Machine-learning estimates, not calculations

{"compound": "Rh(110) [Fm-3m] on a TmIn3(110) [Pm-3m] substrate", "method": "surrogate r2SCAN+rVV10", "work of separation per unit area [J/m^2]": 3.8}
{"compound": "LaNi2(100) [Fd-3m] on an Y2BiO2(101) [I4/mmm] substrate", "method": "surrogate r2SCAN+rVV10", "work of separation per unit area [J/m^2]": 2}
{"compound": "MgPd(100) [Pm-3m] on a TmNiSb(100) [F-43m] substrate", "method": "surrogate r2SCAN+rVV10", "remark": "this method failed a lab check: work of separation", "work of separation per unit area [J/m^2]": 2.6}
{"compound": "NbC(100) [Fm-3m] on a ZrSiSe(001) [P4/nmm] substrate", "method": "surrogate r2SCAN+rVV10", "work of separation per unit area [J/m^2]": 0.7}
{"compound": "SrSn(111) [Cmcm] on a TaB(010) [Cmcm] substrate", "method": "surrogate r2SCAN+rVV10", "work of separation per unit area [J/m^2]": 3.1}
{"compound": "MnO2(100) [P42/mnm] on a Mg3Sb2(10-11) [P-3m1] substrate", "method": "surrogate r2SCAN+rVV10", "work of separation per unit area [J/m^2]": 1.4}
{"compound": "Pd-terminated PdCoO2(0001) with a La(111) overlayer", "method": "surrogate r2SCAN+rVV10", "remark": "this method has passed no lab check, and failed one on pairs that react", "interface separation energy [J/m^2]": 4.6}
{"compound": "I4/mmm Sr2ZnN2(001) on Fd-3m MgIn2S4(100)", "method": "surrogate r2SCAN+rVV10", "work of separation per unit area [J/m^2]": 0.6}
{"compound": "ScCl3(0001) [R-3] on a WSe2(0001) [P63/mmc] substrate", "method": "surrogate r2SCAN+rVV10", "work of separation per unit area [J/m^2]": 0.2}
{"compound": "P21/c Ba3P14(010) on Pm-3m Ca3SnO(110)", "method": "surrogate r2SCAN+rVV10", "work of separation per unit area [J/m^2]": 0.9}
{"compound": "P63/mmc Zr(0001) on Fm-3m AcH2(110)", "method": "surrogate r2SCAN+rVV10", "work of separation per unit area [J/m^2]": 1.8}
{"compound": "I4/mmm TiGa3(001) on P-4m2 CdZnTe2(100) [zincblende (110)]", "method": "surrogate r2SCAN+rVV10", "remark": "this method failed a lab check: work of separation", "work of separation per unit area [J/m^2]": 1.1}
{"compound": "Ti2GaN(0001) [P63/mmc] on an Ag(110) [Fm-3m] substrate", "method": "surrogate r2SCAN+rVV10", "work of separation per unit area [J/m^2]": 3.1}
{"compound": "PbTiO3(100) [P4mm] on a CsF(100) [Fm-3m] substrate", "method": "surrogate r2SCAN+rVV10", "work of separation per unit area [J/m^2]": 0.6}
{"compound": "Mo5Si3(110) [I4/mcm] on a Co(111) [Fm-3m] substrate", "method": "surrogate r2SCAN+rVV10", "work of separation per unit area [J/m^2]": 4.1}
{"compound": "CoSn2(110) [I4/mcm] on a PbCl2(001) [Pnma] substrate", "method": "surrogate r2SCAN+rVV10", "remark": "this method failed a lab check: work of separation", "work of separation per unit area [J/m^2]": 0.4}
{"compound": "V2AlC(0001) [P63/mmc] on a ZrTe2(0001) [P-3m1] substrate", "method": "surrogate r2SCAN+rVV10", "work of separation per unit area [J/m^2]": 1.8}
{"compound": "I4/mcm CuAl2(101) on Pm-3m TiIr3(100)", "method": "surrogate r2SCAN+rVV10", "work of separation per unit area [J/m^2]": 5.1}
{"compound": "Cs(100) [Im-3m] on a ZrTe(10-10) [P-6m2] substrate", "method": "surrogate r2SCAN+rVV10", "work of separation per unit area [J/m^2]": 0.8}
{"compound": "ZrIr3(100) [Pm-3m] on a SrGeTeO6(11-20) [P312] substrate", "method": "surrogate r2SCAN+rVV10", "remark": "this method failed a lab check: work of separation", "work of separation per unit area [J/m^2]": 2.8}
{"compound": "Cs2TeCl6(110) [Fm-3m] on a CdS(110) [F-43m] substrate", "method": "surrogate r2SCAN+rVV10", "work of separation per unit area [J/m^2]": 0.2}
{"compound": "P63/mmc Tl(10-10) on Fd-3m Ge(111)", "method": "surrogate r2SCAN+rVV10", "remark": "this method failed a lab check: work of separation", "work of separation per unit area [J/m^2]": 1.3}
{"compound": "Pnma IrGe(001) on R-3m Bi2Te2S(0001)", "method": "surrogate r2SCAN+rVV10", "remark": "this method failed a lab check: work of separation", "work of separation per unit area [J/m^2]": 0.6}
{"compound": "Ir3Si4(100) [Pnma] on a Bi2OS2(001) [P4/nmm] substrate", "method": "surrogate r2SCAN+rVV10", "remark": "this method failed a lab check: work of separation", "work of separation per unit area [J/m^2]": 1.1}